Machine-learning estimates, not calculations

Formula, Functional, Remark, Result
rhombohedral Zr3O(10-11) grown on fcc Cu(110), ML-estimated r2SCAN+rVV10, -, work of separation (WoS) 3.39 J/m2
hexagonal Tm(10-10) grown on orthorhombic Si2N2O(110), ML-estimated r2SCAN+rVV10, this method failed a lab check: work of separation, work of separation (WoS) 3.26 J/m2
cubic FeCo(110) grown on rhombohedral LiCoO2(0001), ML-estimated r2SCAN+rVV10, this method failed a lab check: work of separation, work of separation (WoS) 0.96 J/m2
body-centered tetragonal In(110) grown on tetragonal Y2BiO2(101), ML-estimated r2SCAN+rVV10, -, work of separation (WoS) 0.9 J/m2
hexagonal LaCu2(0001) grown on C15 YPt2(110), ML-estimated r2SCAN+rVV10, -, work of separation (WoS) 3.22 J/m2
cubic Cu3Au(100) grown on cubic Si(110), ML-estimated r2SCAN+rVV10, this method failed a lab check: work of separation, work of separation (WoS) 3.09 J/m2
film of Pb(001) on LaOBr(001) (matlockite structure), ML-estimated r2SCAN+rVV10, this method failed a lab check: a work of adhesion's change between two substrates, interfacial cleavage energy 0.28 J/m2
orthorhombic PtSi(100) grown on rhombohedral LiCoO2(10-14), ML-estimated r2SCAN+rVV10, this method failed a lab check: work of separation, work of separation (WoS) 2.21 J/m2
monoclinic Pt3Si(10-1) grown on mullite-type Bi2Al4O9(100), ML-estimated r2SCAN+rVV10, this method failed a lab check: work of separation, work of separation (WoS) 1.44 J/m2
AuCu3-type TmIn3(111) grown on hexagonal WSe2(0001), ML-estimated r2SCAN+rVV10, this method failed a lab check: work of separation, work of separation (WoS) 0.55 J/m2
monoclinic Pt3Si(10-1) grown on monoclinic Cu2SnS3(010), ML-estimated r2SCAN+rVV10, this method failed a lab check: work of separation, work of separation (WoS) 1.97 J/m2
F-43m CdSe(100) on Fm-3m CaS(100), ML-estimated r2SCAN+rVV10, -, work of separation (WoS) 0.46 J/m2
bcc Mo(111) grown on hexagonal TiB2(0001), ML-estimated r2SCAN+rVV10, -, work of separation (WoS) 4.86 J/m2
monoclinic BaBiO3(10-1) grown on tetragonal MgH2(100), ML-estimated r2SCAN+rVV10, -, work of separation (WoS) 1.22 J/m2
film of Pt(111) on WSi2(110) (molybdenum disilicide structure), ML-estimated r2SCAN+rVV10, "this method has passed no lab check, and failed one on pairs that react", interfacial cleavage energy 4.33 J/m2
delafossite PtCoO2(0001) grown on cubic TiRu(111), ML-estimated r2SCAN+rVV10, -, work of separation (WoS) 6.2 J/m2
monoclinic Pt6Si5(001) grown on rhombohedral InSe(0001), ML-estimated r2SCAN+rVV10, this method failed a lab check: work of separation, work of separation (WoS) 0.61 J/m2
film of Zr(0001) on SrO-terminated SrTiO3(001) (cubic perovskite structure), ML-estimated r2SCAN+rVV10, this method failed a lab check: a work of adhesion's change between two substrates, interfacial cleavage energy 1.69 J/m2
body-centered tetragonal In(101) grown on tetragonal CuAlSe2(103), ML-estimated r2SCAN+rVV10, this method failed a lab check: work of separation, work of separation (WoS) 0.74 J/m2
hexagonal CuS(0001) grown on tetragonal MnGa(001), ML-estimated r2SCAN+rVV10, -, work of separation (WoS) 3.28 J/m2
orthorhombic Ni2Ge(100) grown on orthorhombic Ba2ZnSb2(011), ML-estimated r2SCAN+rVV10, this method failed a lab check: work of separation, work of separation (WoS) 1.57 J/m2
hexagonal Pt2Si3(10-10) grown on monoclinic HfO2(111), ML-estimated r2SCAN+rVV10, this method failed a lab check: work of separation, work of separation (WoS) 1.13 J/m2
bcc Li(100) grown on fcc Th(111), ML-estimated r2SCAN+rVV10, -, work of separation (WoS) 1.24 J/m2
fcc Cu(111) grown on cubic LuRh2(100), ML-estimated r2SCAN+rVV10, -, work of separation (WoS) 3.31 J/m2